Estimated by a model fitted to DFT

monoclinic HfO2, nearest-neighbor pair of a missing hafnium atom and a La_Hf substitution by surrogate HSE06 (remark: shallow levels aren't counted) => thermodynamic charge transition level (0/-1) from the valence band 1.12 eV
Al2O3 in C2/m, Ge interstitial in charge state +2, θ-phase by estimated r2SCAN => activation energy for migration 0.9 eV
4H-SiC in P63mc, Ga on the C site paired with a C atom at an interstitial site by ML-predicted HSE06 => Fermi-level-dependent binding energy at the valence band's top 2.07 eV